formula & symmetry & case & functional & remark & result \\
\hline
BaCdAs$_{2}$O$_{7}$ & P-1, #2 & - & ML-r²SCAN & without LO-TO splitting & maximum zone-center phonon frequency (no LO-TO splitting) 896 cm-1 \\
SrVCd2Ag2F18 & P-1 & - & ML-HSE & - & ε$_{∞}$ 2.86 \\
tetragonal tin(110)/oP$_{10}$-CrB$_{4}$(101) interface & - & - & ML-r2SCAN+rVV10 & this method failed a lab check & W$_{sep}$ 1.87 J/m2 \\
non-crystalline S-Sb-Sr (36 at.% Sb and 10 at.% Sr, balance S) & - & - & ML-r2SCAN with HSE06's shift & a learned potential made the glass; this method failed a lab check & estimated E$_{Tauc}$ 1.78 eV \\
film of scandium monosilicide on gallium nitride (0001) & - & - & ML-r²SCAN & - & interfacial energy per unit area (γ$_{int}$) -0.37 J/m2 \\
V$_{15}$Ga$_{7}$C$_{2}$ & P4$_{1}$22, #91 & vanadium vacancy migration, path: the easiest & ML-r2SCAN on a learned potential's paths & - & migration energy barrier 1.36 eV \\
YIn$_{3}$O$_{6}$ & Ia-3, #206 & Y$_\text{i}$ center & ML-HSE & further charges may be stable & (+/0) defect level above the top of the valence band 3.18 eV \\
film of Mo$_{3}$Al on amorphous hafnium oxide & - & - & ML-r²SCAN & a learned potential made the glass & W$_{sep}$ (unrelaxed) 2.34 J/m2 \\